Machine-learning estimates, not calculations

compound  method  remark  ideal work of separation [J/m^2]
R-3m KHoS2(10-14) covered by P6/mmm ScB2(10-11)  ML-estimated r²SCAN+rVV10  this method failed a lab check: work of separation  1.2
P63/mmc Ti2GaC(0001) covered by Pbam Y4C5(100)  ML-estimated r²SCAN+rVV10  -  2.22
I4/m Nb5Te4(100) covered by Fm-3m Co(111)  ML-estimated r²SCAN+rVV10  -  1.03
CoAl(110)/KBr(001) (rock salt structure) interface  ML-estimated r²SCAN+rVV10  this method failed a lab check: a work of adhesion's change between two substrates  0.33
P6/mmm TiB2(10-11) on P63mc ZnO(10-10)  ML-estimated r²SCAN+rVV10  this method failed a lab check: work of separation  2.06
Fm-3m ZrN(100) covered by Pm-3m TmAu(100)  ML-estimated r²SCAN+rVV10  -  2.24
Immm Na2PtO2(011) covered by P63mc InN(10-10)  ML-estimated r²SCAN+rVV10  -  0.9
P4/mmm MnPd(001) covered by Fm-3m Ni(110)  ML-estimated r²SCAN+rVV10  -  4.29
P21/c LaTaO4(001) covered by Cmcm La3TaO7(001)  ML-estimated r²SCAN+rVV10  -  1.92
P63/mmc Tm(10-10) covered by P42/n Hf3Ge(100)  ML-estimated r²SCAN+rVV10  -  3.02
P42/mnm RuO2(110) covered by P-3m1 Co2AlSi2(11-20)  ML-estimated r²SCAN+rVV10  -  2.66
P63/mmc C(0001) on P21/m HfSe3(001)  ML-estimated r²SCAN+rVV10  this method failed a lab check: work of separation  0.26
I4/mmm In(001) on Cmcm Hf3AlN(001)  ML-estimated r²SCAN+rVV10  -  2.19
Pnnm PtO2(010) on P4/nmm BaHBr(001)  ML-estimated r²SCAN+rVV10  -  0.95
P4/nmm LaOF(100) on F-43m ZnSe(110)  ML-estimated r²SCAN+rVV10  -  1.18
R-3m RbErS2(0001) covered by P63/mcm Hf5Ge3(0001)  ML-estimated r²SCAN+rVV10  this method failed a lab check: work of separation  0.78
Im-3m Na(110) on Fm-3m BaTe(100)  ML-estimated r²SCAN+rVV10  this method failed a lab check: work of separation  0.32
Pa-3 RuTe2(100) on Fm-3m LiBr(110)  ML-estimated r²SCAN+rVV10  -  0.31
Pnma BaCu2S2(001) covered by Fd-3m LaRu2(111)  ML-estimated r²SCAN+rVV10  this method failed a lab check: work of separation  2.71
I-42d ZnGeAs2(110) covered by Fm-3m Co2MnSi(111)  ML-estimated r²SCAN+rVV10  this method failed a lab check: work of separation  2.68
R-3m Bi2Se3(0001) covered by Pm-3m ScPt(110)  ML-estimated r²SCAN+rVV10  this method failed a lab check: work of separation  1.2
Pm-3m PbTiO3(100) covered by Pmn21 Te2SO7(010)  ML-estimated r²SCAN+rVV10  -  0.2
Rh(111)/TiB(101) (FeB structure) interface  ML-estimated r²SCAN+rVV10  this method has passed no lab check, and failed one on pairs that react  4.75
I4/mmm KAgO(101) covered by R-3c GaF3(0001)  ML-estimated r²SCAN+rVV10  -  1.05
Pnma SrRuO3(010) on P63/mmc PdTe(10-10)  ML-estimated r²SCAN+rVV10  -  0.98
P63/mmc Ti2InN(0001) covered by Pm-3m NbRh3(111)  ML-estimated r²SCAN+rVV10  -  5.38
I-42d ZnGeP2(101) covered by P63/mmc Nb2AlC(0001)  ML-estimated r²SCAN+rVV10  this method failed a lab check: work of separation  3.25
Pnma Co2Si(001) covered by Pm-3n Mo3Ga(100)  ML-estimated r²SCAN+rVV10  -  4.39
Pm-3m ThRh3(111) covered by Pm-3n Nb3Pt(110)  ML-estimated r²SCAN+rVV10  -  4.41
P6/mmm LaGa2(10-12) covered by P6/mmm AlB2(10-11)  ML-estimated r²SCAN+rVV10  -  1.84
R32 Ni3Se2(01-12) covered by P4/mmm TiAlN2(110) [rock salt (100)]  ML-estimated r²SCAN+rVV10  -  0.85
Pm-3n Nb3Ge(111) covered by Pm-3m ErMg(100)  ML-estimated r²SCAN+rVV10  -  3.04